Rough figures, taken from calculations and perturbed at random.

For reference, the approximate DFT (r2SCAN) migration barrier (in all three dimensions) for Co migration by the vacancy mechanism in NiSi2 (Fm-3m, fluorite-type, on Ni's site, paired with a vacancy of Ni) (remark: The final single points moved r2SCAN's barrier by +0.30 eV, so it depends on the k-points, or on which electronic state a run finds; In r2SCAN the search met a form with two or more host atoms on other elements' sites, 2.0 eV under the path's top; The r2SCAN search in 96 sites also met a path whose top is at only about 3.0 eV) is about 3.85 eV.
As for ruthenium containing dissolved palladium at 500 kelvin, the free energy of segregation to grain boundaries with approximate DFT (r2SCAN) comes out at -0.6 eV.
Approximate r2SCAN with HSE06 band edges predicts the hole barrier for PtGe/Ga₂AsSb(001) (remark: this method failed a lab check: a barrier's change between two contacts on one III–V crystal; this method failed a lab check: a barrier's change between two nitrides or other such compounds on Si or Ge) to be 0.77 eV.
Going by approximate hybrid DFT (HSE06), the top of the highest hop in which the guest moves for diffusion of Be-site Li via Be vacancies in wurtzite beryllium monoxide (triply negative) (remark: The guest and the vacancy have formal charges of one sign, so they may repel, and be kept together only by the definition) should be 1.4 eV.
When amorphous Hf0.6Zr0.4O2 on InGaAs2 (remark: this method failed its lab check) is treated with approximate r2SCAN with hybrid band edges, after melting in r2SCAN, the hole barrier is 2.74 eV.
As for InAs on GaSb(001) with Cu incorporated interstitially at the interface (1.33×10¹⁴ cm⁻²), the segregation energy (from the interior of GaSb) with approximate DFT (r2SCAN) comes out at -0.08 eV.
Approximate hybrid DFT (HSE06) | Caᵢ migration in hexagonal boron nitride (doubly positive) | migration barrier (within the (0 0 1) plane) | about 0.29 eV
The entry for Brᵢ migration in rutile titanium(IV) oxide (singly negative) (remark: In r2SCAN another form that isn't compact lies up to 0.2 eV below the one that the barrier counts from; The lowest form's or the saddle's largest moves, in the smaller cell and then in HSE06, add up to over 0.8 Å, so HSE06's value is less sure) records the approximate DFT (r2SCAN) migration barrier (in all three dimensions) as 1.6 eV.
The approximate hybrid DFT (HSE06) result for the transition level above valence band (-1/-2) of a v_{Al}-Cl_{O} pair in alpha-aluminum(III) oxide (remark: Cl_O–v_Al can rearrange into a lower defect) is about 2.1 eV.
